compound  symmetry  case  method  remark  result
MnN2O2  P21/m  -  ML-HSE  -  predicted VBM–CBM gap 3.81 eV
MgS  P-43m  (310) surface  ML-r²SCAN  -  specific surface energy 0.80 J/m2
Li3B2(12-38) surface  R-3m  -  ML-RPBE  -  RPBE E_ad(OH) -1.88 eV
lithium neodymium tetraphosphate  C2/c  -  ML-r²SCAN  -  electron effective mass 0.56 m₀
Hg3Tl3S  P21/m  (100) surface  ML-r²SCAN  -  DFT-r2SCAN adsorption energy of atomic sulfur 0.01 eV
titanium tritelluride(130) surface  Cmcm  -  ML-r²SCAN  -  specific surface energy 0.16 J/m2
Bi34As16Se24S26 glass (at.%)  -  -  ML-r²SCAN+rVV10  a learned potential made the glass  Young's modulus (Y) 23.1 GPa
Nb2Hg2O7  Fd-3m  -  ML-r²SCAN  -  optical dielectric constant 6.93
GaSb/In0.1875Al0.8125As0.5Sb0.5 on InP(001)  -  -  ML-HSE06 + SOC  this method failed a lab check  ΔE_c (In0.1875Al0.8125As0.5Sb0.5 relative to GaSb) 0.03 eV
amorphous Al80Si20 oxynitride with 20% N  -  -  ML-r²SCAN with HSE06's shift  a learned potential made the glass; this method failed a lab check  predicted E_g (Tauc) 5.18 eV
RbRaAs  F-43m  Mg on Rb's site, in the growth that favours it most  ML-r²SCAN+rVV10 with HSE06 band edges  further charges may be stable  formation energy (E_F = E_g/2) 0.62 eV
GaAs0.9375P0.0625/In0.375Al0.25Ga0.375As heterojunction on a (001) In0.75Al0.25As substrate  -  -  ML-HSE06 + SOC  this method failed a lab check  ΔE_c (In0.375Al0.25Ga0.375As relative to GaAs0.9375P0.0625) 0.08 eV